cubic niobium nitride (100)/bismuth metasilicate (100) by ML-r2SCAN+rVV10 (remark: this method failed a lab check) -> separation work 2.2 J/m^2
Ni4CoO5 (P42/m) by ML-r2SCAN, quasi-harmonic to first order -> mean linear thermal expansion coefficient at 300 K from r2SCAN 9 ppm/°C
orthorhombic YF₃ (Pnma), Zr on the Y site (Zr_Y), in the growth environment that most promotes this defect by ML-r2SCAN with HSE06 band edges (remark: further charges may be stable) -> formation energy (E_F = E_g/2) -1.3 eV
silicon(110) deposited on bismuth tantalate (010) by ML-r2SCAN+rVV10 with HSE06 band edges -> E_v(Si) - E_v(BiTaO₄) 2.4 eV
V3MnGa2N2 (P63/mmc) by ML-DFT-r2SCAN -> plasma energy ħω_p 2.3 eV
orthorhombic GdNbO₄ (100) (Pbcn) by ML-r2SCAN+U -> VBM depth below vacuum 7.0 eV
orthorhombic CaCu₅Si₃ (Cmcm) by ML-DFT-r2SCAN -> room-temperature resistivity 22 μΩ-cm
amorphous Ge56S31Te13 by ML-DFT-r2SCAN (remark: a learned potential made the glass) -> static relative permittivity 23
interface of BiAlO₃ with PbGe₀.₂₅Ti₀.₇₅O₃ on a (001) LSAT substrate by an ML model of a dielectric-dependent hybrid with spin–orbit coupling (remark: this method failed a lab check) -> E_v(BiAlO₃) - E_v(PbTi₀.₇₅Ge₀.₂₅O₃) -0.6 eV
F-43m NbRuSb(110) on F-43m CdTe(110) by ML-r2SCAN+rVV10 with HSE06 band edges -> E_v(NbRuSb) - E_v(CdTe) 1.0 eV
CaMgGe (Pnma), Mn on Mg's site by ML-r2SCAN with HSE06 band edges (remark: further charges may be stable) -> (0/+) donor level above the valence band 0.0 eV
rhombohedral Li₃GeSb₃Te₇ (R3m) by ML-DFT-HSE06 -> predicted energy gap 0.9 eV